{"compound": "Pb(111) on KCl(001) (rock salt structure)", "method": "ML-r2SCAN+rVV10 with HSE06 band edges", "electron barrier [eV]": 2.89}
{"compound": "Fm-3m NbN(100) on P4/nmm CaHCl(001)", "method": "ML-r2SCAN+rVV10 with HSE06 band edges", "remark": "this method failed a lab check", "electron barrier [eV]": 0.67}
{"compound": "amorphous Si21.2Y9.6Zr9.2O30N30", "method": "ML-r2SCAN with HSE06's shift", "remark": "a learned potential made the glass; this method failed a lab check", "estimated Tauc gap [eV]": 3.71}
{"compound": "KTlCl4", "space_group": "Pnna", "system": "(010) facet, from the bulk band edges", "method": "ML-r2SCAN+rVV10", "ionization energy [eV]": 7.53}
{"compound": "Sr5Au2Bi3Sb2", "space_group": "P-3m1", "system": "(01-14) facet", "method": "ML-r²SCAN", "adsorption energy of OH by r2SCAN [eV]": -1.35}
{"compound": "La dissolved in W at 900 K", "method": "ML-r²SCAN", "free energy of segregation to grain boundaries [eV]": -2.68}
{"compound": "tetragonal Ba3In2O6(001)/monoclinic LaTaO4(100) interface", "method": "ML-r2SCAN+rVV10", "remark": "this method failed a lab check", "work of separation [J/m²]": 1.30}
{"compound": "Fm-3m Au(111) on Fddd Sc2Se3(001)", "method": "ML-r2SCAN+rVV10", "remark": "this method failed a lab check", "work of separation [J/m²]": 0.88}
{"compound": "SrAuSn", "space_group": "Pnma", "system": "(010) facet", "method": "ML-r2SCAN+rVV10", "surface energy [J/m2]": 1.01}
{"compound": "Ti17Al6Sb3S20O3", "space_group": "C2/m", "method": "ML-r²SCAN", "estimated band gap [eV]": 0.00}
{"compound": "Cs2Li2V2GaCuSe7", "space_group": "C222", "method": "ML-HSE", "estimated band gap [eV]": 1.60}
{"compound": "Ca13OsO14", "space_group": "R-3", "method": "ML-r2SCAN+U", "shear modulus [GPa]": 77}
{"compound": "AlGaAs (43.75% Al)/AlGaP (37.5% Al) heterostructure, pseudomorphic on GaAs0.375P0.625(001)", "method": "ML-HSE06+SOC", "remark": "this method failed a lab check", "electron barrier from the first layer into the second [eV]": -0.21}
{"compound": "In3Zr6N4", "space_group": "P6_3/mmc", "system": "(10-11) facet", "method": "ML-r²SCAN", "surface energy [J/m2]": 1.60}
{"compound": "GaZrNbO6", "space_group": "I-4", "method": "ML-r²SCAN", "bulk modulus [GPa]": 216}
{"compound": "Zr5FeSb2", "space_group": "I4/mcm", "system": "(100) facet", "method": "ML-BEEF-vdW, on RPBE's structures", "adsorption energy of C by BEEF-vdW [eV]": 1.46}